These calculated values have been blurred a little, so none is exact

Q: What does approximate HSE06 give for the first-neighbour pair formed by a single La atom replacing Hf and the H interstitial in hafnon, HfSiO4?
A: The pair binding energy (La_Hf(-1) + H_i(-1) → La_Hf–H_i(-2)) is -0.95 eV.

Q: What does approximate HSE06 give for one Sc atom in place of a host Si atom directly beside Ga at a site normally held by Si in 4H-SiC in P63mc?
A: The (0/-1) level measured from the valence band maximum is 0.58 eV.

Task: estimate the approximate HSE06 result for Al occupying one Mg site and a single Ti atom replacing Mg on neighbouring sites in MgO in Fm-3m.
Answer: thermodynamic +2/+1 level above the valence band 4.49 eV

Task: estimate the approximate HSE06 result for the V_Mo defect as a nearest neighbour of the Cl_S substitutional defect in 2H-MoS2 in P63/mmc (remark: Cl_S–v_Mo(-3) may not be converged; v_Mo(-3) may not be converged).
Answer: binding energy when E_F lies at the conduction band's bottom 2.61 eV

Task: estimate the approximate HSE06 result for Zr on Si's site next to a vacancy of O in low quartz (SiO2).
Answer: transition level above valence band (0/-1) 6.81 eV

Q: What does approximate HSE06 give for a vacant B site in cubic BN?
A: The thermodynamic +1/0 level above the valence band is 0.5 eV.

Task: estimate the approximate r2SCAN result for P(i), q = 0 in bulk 2H-WSe2 (unpaired electrons: 1).
Answer: migration energy (within the (0 0 1) plane) 2.11 eV

Q: What does approximate HSE06 give for a nearest-neighbor pair of Hf on the Al site and Ga substituting for Al in θ-Al2O3 in C2/m?
A: The binding energy (attraction positive) for Ga_Al(0) + Hf_Al(-1) → Ga_Al–Hf_Al(-1) is 0.76 eV.

Task: estimate the approximate HSE06 result for a nearest-neighbor pair of Ti substituting for Al and Be substituting for Al in wurtzite AlN in P63mc.
Answer: binding energy associated with Be_Al(-1) + Ti_Al(-1) → Be_Al–Ti_Al(-2) -0.48 eV

Q: What does approximate r2SCAN give for Ca migration by the interstitial mechanism in Ga2O3 in C2/m (β-phase, charge +2)?
A: The kinetic barrier to long-range diffusion (along [0 1 0]) is 0.23 eV.

Q: What does approximate HSE06 give for Ca on Hf's site next to Nb on Hf's site in m-HfO2?
A: The energy gain upon Ca_Hf(-2) + Nb_Hf(-1) → Ca_Hf–Nb_Hf(-3) is -0.61 eV.

Q: What does approximate HSE06 give for migration of interstitial Fe in SnO2 in P42/mnm (rutile, charge +3, unpaired electrons: 5)?
A: The migration barrier (along [0 0 1]) is 0.22 eV.